Machine-learning estimates, not calculations

crystal, symmetry, case, theory, remark, result
fluorite CeO2, -, substitutional N on the O site immediately neighbouring the P_Ce substitutional defect, ML-predicted HSE06, -, binding energy (positive if they attract) (N_O(+3) + P_Ce(+1) → N_O–P_Ce(+4)) 1.56 eV
SiO2, -, "F atom at an interstitial site in charge state +1, α-quartz", surrogate HSE06, -, long-range migration barrier 1.63 eV
bixbyite Sc2O3, -, Te on O's site next to a vacancy of Sc, surrogate HSE06, -, pair binding energy (Te_O(+2) + v_Sc(+1) → Te_O–v_Sc(+3)) 6.29 eV
ZrSiO4, -, "diffusing C interstitials carrying total charge +4, zircon-type", estimated r2SCAN, -, energy barrier for diffusion (excluding formation) 1.87 eV
diamond cubic Si, Fd-3m, Ge on Si's site next to Pd on Si's site, estimated HSE06, -, pair binding energy at total charge +1 0.07 eV
"Hf0.5Zr0.5O2 in hafnia's polar orthorhombic form, with Hf and Zr in alternate (001) planes", -, Cr in interstitial configuration carrying total charge 0, estimated HSE06, -, migration barrier 1.92 eV
alpha-BeO, -, one Ti atom in place of a host Be atom adjacent to Ge occupying one Be site, surrogate HSE06, shallow levels aren't counted, ε(-2/-3) referenced to the valence band edge 9.28 eV
zinc-blende GaAs, F-43m, Ge on the Ga sublattice immediately neighbouring one Nb atom in place of a host Ga atom, ML-predicted HSE06, shallow levels aren't counted, transition level above valence band (+3/+2) 0.12 eV